Rough figures, taken from calculations and perturbed at random.

The approximate r²SCAN+rVV10 with HSE06 band edges data give the barrier height for holes going from the bottom layer to the top layer for the 2D heterostructure WTeSe/WTe2 (remark: this method failed a lab check: barrier for holes) as 0.01 eV.
Q: What is the approximate r2SCAN meta-GGA migration energy (Em) for three-dimensional transport for Li migration by the interstitial mechanism in AlAs (F-43m, zinc-blende, charge +1)? A: 0.76 eV.
Next is Ti_i diffusion in zinc-blende AlAs (F-43m, q = +1, unpaired electrons: 3), where approximate r2SCAN meta-GGA puts the migration energy (Em) for three-dimensional transport at about 1.74 eV.
Property: energy difference ΔE for Ge-site substitution in bulk-like Ge, measured from the main interface site; system: Si0.5Ge0.5 on Ge(001) with a substitutional Tl impurity (Ge or Si site) at the interface (1.55·10¹⁴ at./cm²) (remark: the alloy is an ordered stand-in); approximate HSE06 hybrid DFT value: 0.0 eV.
The approximate HSE06 hybrid DFT functional places the migration energy (Em) for three-dimensional transport for Cu_i diffusion in bixbyite Y2O3 (Ia-3, q = +1) (remark: The test that the top is a first-order saddle didn't settle) at 0.10 eV.
The predicted Em in the (0 0 1) plane for Ge migration by the interstitial mechanism in MoS2 (P63/mmc, bulk 2H, charge +2) (remark: r2SCAN's barrier changed by -0.16 eV from the smaller supercell to the larger, so it may not be converged in the cell's size), using approximate HSE06 hybrid DFT, is 1.17 eV.
